Q: What does ML-DFT-r2SCAN give for La4Pd3Sn [Pmm2]?
A: The elastic stiffness constant C66 is 25 GPa.

Q: What does ML-DFT-r2SCAN give for Sr2BiRuO6 [C2/m]?
A: The gap to the next-higher conduction band in the same spin channel is 0.2 eV.

Q: What does ML-DFT-r2SCAN give for Th2Ac2O7 [P21/m]?
A: The phonon free energy F_ph(298 K) is 10 meV atom⁻¹.

Q: What does ML-r2SCAN+rVV10 give for MgSi2Se5 [C2/c]?
A: The Pugh's ratio B/G is 1.7.

Q: What does ML-DFT-r2SCAN give for Fe2CoPdGe4 [P4mm]?
A: The elastic stiffness constant C44 is 51 GPa.

Task: estimate the ML-DFT-r2SCAN result for Ca6ZrO8 [Fm-3m].
Answer: bandgap (r2SCAN, SOC not included) 4.8 eV

Q: What does ML-r2SCAN+U give for CaMgV3FeO11 [P1]?
A: The predicted slope of the minimum direct gap vs. ln(V/V_0) is -0.4 eV.

Q: What does ML-DFT-r2SCAN give for Hf2Zn2Al7 [C2/m]?
A: The T_lum (film thickness 10 nm) is 15 %.